Formula; Space group; Method; Conduction-band effective mass [m₀]
monoclinic K₂CdP₂O₇; #15; ML-r2SCAN+U; 0.52
Li2Ni(NH3)2(NH2)4; I4/m; ML-r2SCAN+rVV10; 0.76
monoclinic La₆Bi₅Sb₅Te₁₂S₁₂; #15; ML-HSE06 with spin–orbit coupling; 0.31
RbCdH3; Cmc21; ML-r2SCAN+rVV10; 0.54
Sn3WO6; C2/c; ML-r2SCAN+rVV10; 1.63
Hg3Cl2; Fdd2; ML-r2SCAN+rVV10; 0.47
tetragonal MgS₂; #136; ML-r2SCAN, without spin-orbit coupling, over all directions; 0.54
monoclinic Li₃Sc₂AcS₆; #12; ML-DFT-r2SCAN; 0.71
monoclinic sodium aluminum double tungstate; #15; ML-DFT-r2SCAN; 4.8
orthorhombic Sr₂Li₂₄CdTe₃As₈; #23; ML-r2SCAN+rVV10; 0.46
monoclinic YbCaI₄; #10; ML-r2SCAN+rVV10; 0.64
Sr3(TiO3)Br4; Pnma; ML-DFT-r2SCAN; 11.6
monoclinic P₂H₂₀C₁₈BrN₉; #4; ML-r2SCAN+rVV10; 7.5
Cs9Ca3U2Cr3F32; Imma; ML-r2SCAN+U; 17.0
orthorhombic BiIn₂RuO₈; #65; ML-DFT-r2SCAN; 6.1
monoclinic PbZn₂Br₆; #12; ML-r2SCAN+rVV10; 0.66
K2CdBiH; P21/m; ML-r2SCAN+rVV10; 0.175
monoclinic Rb₄V₂O₅S₂; #12; ML-DFT-r2SCAN; 3.7
CsDy(C2O4)(SeO4)·H2O; P21/c; ML-r2SCAN+rVV10; 4.2
monoclinic Sr₇ZnMn₅Ti₃O₂₄; #8; ML-r2SCAN+U; 0.67
Rb2La3Ce3Tl4Se12; P21/c; ML-r2SCAN+rVV10; 12.2
rhombohedral AlAuF₆; #148; ML-r2SCAN+U; 9.4
In2Al3As5; Imm2; ML-DFT-r2SCAN; 0.153
monoclinic SrGd₄ON₄; #12; ML-DFT-r2SCAN; 0.35